Machine-learning estimates for known or invented materials (not calculations)

ML-r2SCAN run on Zr7SiN8 in Fm-3m finished: orientation-averaged linear expansion coefficient α(300 K) = 8 ×10⁻⁶ K⁻¹
ML-r2SCAN, quasi-harmonic to first order run on Pr7Mg8Bi7P7 in Ima2 finished: average linear CTE at 300 K (r2SCAN) = 12 ×10⁻⁶ K⁻¹
ML-r2SCAN, quasi-harmonic to first order run on CsZr2Ga3Cu2O4 in Cm finished: average linear CTE at 300 K (r2SCAN) = 11 ×10⁻⁶ K⁻¹
ML-r2SCAN, quasi-harmonic to first order run on CaLaMgIr3 in P-31m finished: average linear CTE at 300 K (r2SCAN) = 9 ×10⁻⁶ K⁻¹
ML-r2SCAN run on Ca7La16BeSn8O48 in P1 finished: orientation-averaged linear expansion coefficient α(300 K) = 9 ×10⁻⁶ K⁻¹
ML-r2SCAN, quasi-harmonic to first order run on Ga2RuAl in P4/mmm finished: average linear CTE at 300 K (r2SCAN) = 12 ×10⁻⁶ K⁻¹
ML-r2SCAN run on SrLaCuN2 in Cmcm finished: orientation-averaged linear expansion coefficient α(300 K) = 11 ×10⁻⁶ K⁻¹
ML-r2SCAN, quasi-harmonic to first order run on ZnCu9Sr2 in P-4m2 finished: average linear CTE at 300 K (r2SCAN) = 17 ×10⁻⁶ K⁻¹
ML-r2SCAN run on BaCu2P2 in I4/mmm finished: orientation-averaged linear expansion coefficient α(300 K) = 18 ×10⁻⁶ K⁻¹
ML-r2SCAN, quasi-harmonic to first order run on nickel monosulfide (NiS) in P213 finished: average linear CTE at 300 K (r2SCAN) = 9 ×10⁻⁶ K⁻¹
ML-r2SCAN run on Li2B7Mo5 in C2/m finished: orientation-averaged linear expansion coefficient α(300 K) = 7 ×10⁻⁶ K⁻¹
ML-r2SCAN, quasi-harmonic to first order run on ScAgO2 in R-3m finished: average linear CTE at 300 K (r2SCAN) = 5 ×10⁻⁶ K⁻¹
ML-r2SCAN, quasi-harmonic to first order run on Ba3MoO6 in P21/c finished: average linear CTE at 300 K (r2SCAN) = 10 ×10⁻⁶ K⁻¹
ML-r2SCAN run on ThAl4Si2 in P4/mmm finished: orientation-averaged linear expansion coefficient α(300 K) = 13 ×10⁻⁶ K⁻¹
ML-r2SCAN, quasi-harmonic to first order run on Zr2ZnAl in Cmcm finished: average linear CTE at 300 K (r2SCAN) = 10 ×10⁻⁶ K⁻¹
ML-r2SCAN run on Rh3Ga in Pm-3m finished: orientation-averaged linear expansion coefficient α(300 K) = 11 ×10⁻⁶ K⁻¹
ML-r2SCAN, quasi-harmonic to first order run on La7TbY7Ge29Au in Amm2 finished: average linear CTE at 300 K (r2SCAN) = 13 ×10⁻⁶ K⁻¹
ML-r2SCAN+U run on Ca2FeNbO6 in P63/mmc finished: orientation-averaged linear expansion coefficient α(300 K) = 10 ×10⁻⁶ K⁻¹
ML-r2SCAN, quasi-harmonic to first order run on La8CN3 in P63/mmc finished: average linear CTE at 300 K (r2SCAN) = 9 ×10⁻⁶ K⁻¹
ML-r2SCAN run on Y2CrFe3B16 in Cc finished: orientation-averaged linear expansion coefficient α(300 K) = 6 ×10⁻⁶ K⁻¹
ML-r2SCAN+rVV10 run on Mg2OS in I-42d finished: orientation-averaged linear expansion coefficient α(300 K) = 5 ×10⁻⁶ K⁻¹
ML-r2SCAN, quasi-harmonic to first order run on Be3Al2Si6O18 in P6/mcc finished: average linear CTE at 300 K (r2SCAN) = 0 ×10⁻⁶ K⁻¹
ML-r2SCAN run on Sr2Zr5Ti5O22 in Imm2 finished: orientation-averaged linear expansion coefficient α(300 K) = 8 ×10⁻⁶ K⁻¹
ML-r2SCAN, quasi-harmonic to first order run on copper tetraborate (CuB4O7) in Cmcm finished: average linear CTE at 300 K (r2SCAN) = 4 ×10⁻⁶ K⁻¹